Estimated by a model fitted to DFT

With ML-estimated HSE06, we obtain for B replacing W paired with Na replacing W in 2H-tungsten disulphide (remark: shallow levels aren't counted) a transition level above valence band (0/-1) of 0.1 eV.
With surrogate HSE06, we obtain for Be on Si's site next to Te on O's site in HfSiO4 (I41/amd) (remark: shallow levels aren't counted) a transition level above valence band (+4/+2) of 1 eV.
Calculations on a substitutional Mg impurity paired with a substitutional Sr impurity in diamond (carbon) with surrogate HSE06 (remark: shallow levels aren't counted) yield a transition level above valence band (+2/+1) of 0.62 eV.
Calculations on In on As's site next to Mg on In's site in CuAu-I ordered InGaAs2 (P-4m2) (an ordered alloy) with ML-estimated HSE06 (remark: shallow levels aren't counted) yield a transition level above valence band (0/-1) of 0.53 eV.
Calculations on Zn on Ga's site next to interstitial O in wurtzite GaN (P63mc) with estimated HSE06 (remark: shallow levels aren't counted) yield a transition level above valence band (0/-1) of 1.26 eV.
Calculations on Hf replacing Al paired with P replacing N in wurtzite aluminum nitride (P6₃mc, no. 186) with ML-HSE06 (remark: shallow levels aren't counted) yield a transition level above valence band (+3/+2) of 0.19 eV.
With ML-estimated HSE06, we obtain for a C interstitial defect paired with a Li interstitial defect in hexagonal lanthana (P3̄m1, no. 164) (remark: shallow levels aren't counted) a transition level above valence band (-1/-3) of 5.23 eV.
Calculations on Ca replacing Ge paired with Te replacing O in rutile germania (P4₂/mnm, no. 136) with surrogate HSE06 (remark: shallow levels aren't counted) yield a transition level above valence band (+2/0) of 1.67 eV.
Calculations on C replacing O paired with Sb replacing Y in cubic yttria (Ia3̄, no. 206) with estimated HSE06 (remark: shallow levels aren't counted) yield a transition level above valence band (+6/+4) of 1.88 eV.
Calculations on Al replacing Hf paired with a Cu interstitial defect in polar orthorhombic hafnia (Pca2₁, no. 29) with surrogate HSE06 (remark: shallow levels aren't counted) yield a transition level above valence band (+3/+2) of 0.43 eV.
Calculations on Hf on B's site next to Ta on B's site in BN (F-43m) with ML-estimated HSE06 (remark: shallow levels aren't counted) yield a transition level above valence band (+2/+1) of 3.15 eV.
Calculations on a substitutional Ag impurity paired with a substitutional As impurity in diamond cubic silicon (Fd3̄m, no. 227) with ML-estimated HSE06 (remark: shallow levels aren't counted) yield a transition level above valence band (+1/0) of 0.32 eV.
With estimated HSE06, we obtain for As on C's site next to Pd on C's site in 4H-SiC (P63mc) (remark: shallow levels aren't counted) a transition level above valence band (+2/+1) of 0.93 eV.
With estimated HSE06, we obtain for Ca replacing Sn paired with Na replacing Sn in rutile stannic oxide (P4₂/mnm, no. 136) (remark: shallow levels aren't counted) a transition level above valence band (0/-1) of 0.91 eV.
Calculations on Cl replacing S paired with Cl replacing S in zinc-blende ZnS with ML-HSE06 (remark: shallow levels aren't counted) yield a transition level above valence band (+2/0) of 3.22 eV.
Calculations on S on F's site next to interstitial F in CaF2 (Fm-3m) with estimated HSE06 (remark: shallow levels aren't counted) yield a transition level above valence band (0/-1) of 5.05 eV.